Task: estimate the ML-r2SCAN+rVV10 result for Sc₂MnSb₄ in #115.
Answer: unscreened plasma frequency 4.07 eV

Q: What does an ML model of an optimally tuned hybrid with spin-orbit coupling give for YbPO₄ in #15?
A: The estimated VBM–CBM gap is 5.83 eV.

Q: What does ML-r2SCAN with hybrid band edges give for the a-Ti₀.₈Be₀.₂O₁.₈/GaN insulator-semiconductor interface (remark: a learned potential made the glass; this method failed a lab check)?
A: The CBM of Ti₀.₈Be₀.₂O₁.₈ relative to GaN is 0.67 eV.

Q: What does ML-hybrid DFT (HSE06) give for Sc8RhTi31N40 in P4/m?
A: The estimated VBM–CBM gap is 0.00 eV.

Task: estimate the ML-DFT (r2SCAN) result for Sc₃BC₂ in #194.
Answer: unscreened plasma frequency 3.15 eV

Task: estimate the ML-DFT (r2SCAN) result for Hf₂Ni₃ in #26.
Answer: room-temperature resistivity 53 μΩ cm

Task: estimate the ML-HSE06+SOC result for MgS/ZnS on Zn0.6875Mg0.3125S(001) (remark: this method failed a lab check).
Answer: VBM of MgS relative to ZnS -0.98 eV

Q: What does ML-DFT (PBEsol) give for NaRh₅In₄ in #12?
A: The estimated VBM–CBM gap is 0.00 eV.

Q: What does ML-DFT (r2SCAN) give for Tl₂GeO₃ in #36 (300 K)?
A: The isotopically pure lattice thermal conductivity is 0.75 W/m-K.

Q: What does ML-HSE06+SOC give for In0.25Al0.1875Ga0.5625As/In0.5Al0.5As0.5P0.5 on InP(001) (remark: this method failed a lab check)?
A: The VBM of In₀.₂₅Al₀.₁₈₇₅Ga₀.₅₆₂₅As relative to In₀.₅Al₀.₅As₀.₅P₀.₅ is 0.38 eV.

Task: estimate the ML-DFT (r2SCAN) result for BaTi(InO₃)₂ in #148.
Answer: ε∞ 3.94

Task: estimate the ML-r2SCAN+rVV10 with HSE06 band edges result for the Tm₂O₃(110)/BaSe₃(100) heterointerface (remark: 4f levels left out).
Answer: VBM of Tm₂O₃ relative to BaSe₃ -1.65 eV

Task: estimate the ML-DFT (r2SCAN) result for FeRhIrLi in #216.
Answer: heat of formation -0.21 eV atom⁻¹

Q: What does ML-r2SCAN with HSE06's shift give for melt-quenched amorphous Al₀.₇₂Nb₀.₁₈Si₀.₁O₁.₇₃ (remark: a learned potential made the glass; this method failed a lab check)?
A: The estimated Tauc band gap is 4.50 eV.

Q: What does ML-r2SCAN with HSE06 band edges give for a film of TaRu on 4H-SiC(0001) (remark: this method failed a lab check)?
A: The Ec − EF at the interface is 1.17 eV.

Q: What does ML-hybrid DFT (HSE06) give for Lu₂Ni₆PbO₁₁ in #15?
A: The ε∞ is 4.82.

Task: estimate the ML-r2SCAN+rVV10 with HSE06 band edges result for Cu(111)/In₂O₃(01−12) (corundum structure).
Answer: Ec − EF at the interface -0.03 eV

Q: What does ML-DFT (r2SCAN) give for the LiHF₂(10-11) surface in #166 (from the bulk band edges)?
A: The ionization energy is 9.42 eV.

Task: estimate the ML-DFT (r2SCAN) result for Na₂YAcF₈ in #119.
Answer: electron effective mass m* 0.59 m_0

Task: estimate the ML-DFT (r2SCAN) result for the Ti₂CoIn(201) surface in #12.
Answer: electron work function 4.13 eV

Q: What does ML-r2SCAN+rVV10 give for Rb2NaPuUSe6 in Cc?
A: The electron effective mass m* is 11.0 m_0.

Task: estimate the ML-r2SCAN+rVV10 result for the (11-20) surface of Cs6TiS4 in P63mc.
Answer: surface formation energy 0.21 J/m^2

Q: What does ML-RPBE give for the KIr₂B₂(001) surface in #10?
A: The adsorption energy of atomic oxygen at the GGA-RPBE level is 0.15 eV.

Task: estimate the ML model of a dielectric-dependent hybrid+SOC result for the β-Al₀.₇₅In₀.₅Ga₀.₇₅O₃/β-Ga₂O₃ interface, (001) orientation, at the in-plane lattice constant of β-Al₀.₂₅In₀.₂₅Ga₁.₅O₃ (remark: this method failed a lab check).
Answer: CBM of β-Ga₂O₃ relative to β-Al₀.₇₅In₀.₅Ga₀.₇₅O₃ -0.11 eV